* In2Ti3S6 in P-1: ML-DFT-r2SCAN solar absorptance of an opaque sample 63 %
* Y3AuGe3 in C2/m: ML-DFT-r2SCAN reflectivity (550 nm) 46 %
* tetragonal Tl3InHg4H8Cl8 in P4mm: ML-r2SCAN+SOC band gap Eg including spin-orbit coupling (r2SCAN) 2.1 eV
* tetragonal Sr4Mg3 in I4/mmm: ML-DFT-r2SCAN ρ 2.4 g/cm3
* In0.125Ga0.875As0.125Sb0.875/GaSb on In0.875Al0.125As(001): ML-HSE06+SOC estimated band gap Eg of GaSb 0.6 eV
* orthorhombic NaCd2CuAgF8 in Cmcm: ML-DFT-r2SCAN Young's modulus E 52 GPa
* monoclinic La2Zn2Ga in C2/m: ML-DFT-r2SCAN plasma frequency along the direction where it is lowest 2.0 eV
* tetragonal Sr2Pd3InSn4 in P-4m2: ML-r2SCAN+rVV10 best-axis ρλ 14 ×10⁻¹⁶ Ω m²
* monoclinic Sr4Mo3Ni3O16 in C2: ML-DFT-r2SCAN Young's modulus E 133 GPa
* R3m BaTiO3(11-20) on Pnma ZrPtGe(001), fit 2: ML-r2SCAN+rVV10 shortest interatomic distance across the interface 2.0 angstrom
* tetragonal Ba7Si4Ge7B3 in P-4: ML-DFT-r2SCAN Im ε_inter at ħω = 2 eV 11
* hexagonal Mg3ZnGa3Ge2 in P-62m: ML-DFT-r2SCAN solar absorptance of an opaque sample 33 %